Estimated by a model fitted to DFT

Crystal; Theory; Remark; Result
fcc Al (100)/α-SnWO4 (010) junction; ML-predicted r2SCAN+rVV10; this method failed a lab check: work of separation; work of interfacial separation 0.41 J/m^2
interface between Sc (0001) and Ti5Si3 (10−10); ML-predicted r2SCAN+rVV10; this method has passed no lab check, and failed one on pairs that react; work of separation (WoS) 3.26 J/m^2
bcc Na (110)/hexagonal Pt2B (10-10) junction; ML-predicted r2SCAN+rVV10; -; work of interfacial separation 1.97 J/m^2
cubic Ge (111)/hexagonal PrBr3 (10-10) junction; ML-predicted r2SCAN+rVV10; -; work of interfacial separation 0.36 J/m^2
Pm-3n Mo3Si(100) on I4/m Ti4O5(001); ML-predicted r2SCAN+rVV10; -; work of interfacial separation 3.08 J/m^2
D022 NbGa3 (001)/C49 ZrSi2 (010) junction; ML-predicted r2SCAN+rVV10; -; work of interfacial separation 4.23 J/m^2
hexagonal TaB2 (10-11)/fcc Pd (110) junction; ML-predicted r2SCAN+rVV10; -; work of interfacial separation 3.44 J/m^2
orthorhombic BaI2 (101)/cubic BeSe (110) junction; ML-predicted r2SCAN+rVV10; -; work of interfacial separation 0.4 J/m^2
fcc Th (100)/cubic BeS (100) junction; ML-predicted r2SCAN+rVV10; this method failed a lab check: work of separation; work of interfacial separation 1.79 J/m^2
cubic Nb3Sn (100)/ilmenite-type CaSnO3 (10-14) junction; ML-predicted r2SCAN+rVV10; this method failed a lab check: work of separation; work of interfacial separation 2.25 J/m^2
P-3m1 PtSe2(0001) on Fm-3m PbTe(110); ML-predicted r2SCAN+rVV10; this method failed a lab check: work of separation; work of interfacial separation 0.42 J/m^2
monoclinic YTaO4 (001)/cubic Cu3NbSe4 (110) junction; ML-predicted r2SCAN+rVV10; -; work of interfacial separation 0.8 J/m^2
cubic MgAu (100)/ZrSi2-type HfGe2 (021) junction; ML-predicted r2SCAN+rVV10; -; work of interfacial separation 1.9 J/m^2
Al(111) on MgSiN2(100) (β-NaFeO2 structure); ML-predicted r2SCAN+rVV10; this method failed its lab check; work of separation (WoS) 1.87 J/m^2
rock-salt TmN (100)/trigonal BaMg2Bi2 (0001) junction; ML-predicted r2SCAN+rVV10; -; work of interfacial separation 0.95 J/m^2
interface between Pd (001) and N-ended Ta2N (11−21); ML-predicted r2SCAN+rVV10; this method has passed no lab check, and failed one on pairs that react; work of separation (WoS) 3.05 J/m^2
Fm-3m Pd(111) on F-43m ThNiSn(110); ML-predicted r2SCAN+rVV10; this method failed a lab check: work of separation; work of interfacial separation 3.78 J/m^2
hexagonal PbI2 (0001) [4H polytype]/cubic CaS (100) junction; ML-predicted r2SCAN+rVV10; -; work of interfacial separation 0.25 J/m^2
tetragonal TiAl (101)/γ-Sr2GeSe4 (010) junction; ML-predicted r2SCAN+rVV10; this method failed a lab check: work of separation; work of interfacial separation 1.3 J/m^2
Fm-3m LaTe(100) on I41md NbAs(101); ML-predicted r2SCAN+rVV10; -; work of interfacial separation 1.99 J/m^2
monoclinic Ni3Sn4 (001)/rock-salt NaI (100) junction; ML-predicted r2SCAN+rVV10; this method failed a lab check: work of separation; work of interfacial separation 0.34 J/m^2
Pnma Ru2Si(100) on Pm-3m ScPd3(110); ML-predicted r2SCAN+rVV10; -; work of interfacial separation 4.22 J/m^2
hcp Os (10-10)/cubic CsPbBr3 (110) junction; ML-predicted r2SCAN+rVV10; this method failed a lab check: work of separation; work of interfacial separation 0.99 J/m^2
tetragonal CuAu (110)/B20 PdGa (111) junction; ML-predicted r2SCAN+rVV10; -; work of interfacial separation 2.69 J/m^2